ML estimates for real and hypothetical materials.

* C11H20N2O4 [P-1], (010) surface: ML-DFT (r2SCAN) valence band maximum below the vacuum level 5.42 eV
* Ca5Sb2O2 [Ima2], (010) surface: ML-DFT (r2SCAN) valence band maximum below the vacuum level 2.60 eV
* Li2NpO4 [Pnma], (111) surface: ML-DFT (r2SCAN) valence band maximum below the vacuum level 5.16 eV
* (010) TaNbSi2N6 surface [Pbcn]: ML-DFT (r2SCAN) valence band maximum below the vacuum level 6.11 eV
* (110) zirconium silicate surface [P-42_1m]: ML-r2SCAN+rVV10 valence band maximum below the vacuum level 7.78 eV
* (100) YSiBO5 surface [C2/c]: ML-DFT (r2SCAN) valence band maximum below the vacuum level 6.88 eV
* (110) tellurium trioxide surface [I23]: ML-DFT (r2SCAN) valence band maximum below the vacuum level 8.42 eV
* (121) La2YCuS5 surface [Pnma]: ML-DFT (r2SCAN) valence band maximum below the vacuum level 5.00 eV
* (130) CaCd2O3 surface [Immm]: ML-DFT (r2SCAN) valence band maximum below the vacuum level 4.52 eV
* (0001) Ba4CaSe2S3 surface [R-3m]: ML-DFT (r2SCAN) valence band maximum below the vacuum level 4.56 eV
* Cd2SbAs [P21/c], (001) surface: ML-r2SCAN+rVV10 valence band maximum below the vacuum level 4.63 eV
* (110) Si3SnSe2S6 surface [Ibam]: ML-r2SCAN+rVV10 valence band maximum below the vacuum level 6.17 eV
* InGa2N3 [Cmc21], (010) surface: ML-DFT (r2SCAN) valence band maximum below the vacuum level 5.63 eV
* (010) Na4Al2Zn4Ge2O13 surface [Pmn2_1]: ML-DFT (PBEsol) valence band maximum below the vacuum level 5.37 eV
* (0001) aluminum sulfide surface [P-3m1]: ML-r2SCAN+rVV10 valence band maximum below the vacuum level 7.08 eV
* (411) Zn3As2S6 surface [I-43m]: ML-DFT (r2SCAN) valence band maximum below the vacuum level 5.97 eV